ML estimates for materials that may not exist (not simulated directly):

With ML-r2SCAN with HSE06 band edges, we obtain for MgIr2 on an AlGaN2(10-10) substrate (remark: this method failed a lab check) an electron barrier height of 2.38 eV.
With ML-r2SCAN+rVV10, we obtain for bilayer Pb2Bi2Te5 (remark: this method failed a lab check) a work of separation of 0.310 J m-2.
With ML-r2SCAN with HSE06 band edges, we obtain for a S vacancy defect in Cu4Hf7S16 (R3m) (remark: further charges may be stable) a (0/−1) charge transition level above the VBM of 1.47 eV.
Calculations on a-ZrO2 covered by Ru3Zn with ML-r²SCAN (remark: a learned potential made the glass) yield a work per unit area to separate the interface without relaxation of 1.65 J m-2.
Calculations on glassy GeSbTe (atomic ratio Ge:Sb:Te = 11:11:78) with an ML model of a learned potential yield a ρ of 5.72 g cm⁻³.
Calculations on K3LuV2O8 (P21/m) with ML-r²SCAN yield an E_f of -2.81 eV per atom.
Calculations on a Cd-on-Al substitution in GaAl3Sb4 (P-43m) with an ML model of the study of a defect (r2SCAN+rVV10, against HSE06's band edges) (remark: further charges may be stable) yield a defect formation enthalpy at mid-gap EF under the growth conditions most favourable to the defect of 0.30 eV.
Calculations on a dilute Ta solute in Au (Fm-3m) with ML-r²SCAN yield a heat of solution ΔH_sol from the pure element of 0.41 eV.
With ML-r2SCAN+rVV10, we obtain for Na4Ag5CuCd4In10S24 (P1) a bulk modulus B of 50.2 GPa.
Calculations on iron trigallide (P42/mnm) with ML-r2SCAN+rVV10 yield an estimated electronic band gap of 0.55 eV.
Calculations on Fm-3m SrS(100) on Pbcn Rh2S3(001), fit 2 with ML-r2SCAN+rVV10 (remark: this method failed a lab check) yield a work of separation of 0.69 J m-2.
With ML-r2SCAN+rVV10, we obtain for the interface between iron(110) and lead fluoride (111) (fluorite type) (remark: this method failed a lab check) a work of separation of 1.00 J m-2.